Estimates, from a fitted model

Each compound, then its ML-estimated fundamental band gap [eV]
EuZnGeSe4 is 2.2
Fe1.07Ni0.93P2S6 is 1.4
RhSi3As3 is 1.2
MnAs0.16P3.84 is 0.24
Cu3Te2Pb2 [R-3m, No. 166] is 0.60
KFe(WO4)2 is 2.5
cerium praseodymium zinc phosphide Ce0.75Pr0.25Zn3P3 is 0.46
CsSnBr1.65Cl1.35 is 2.2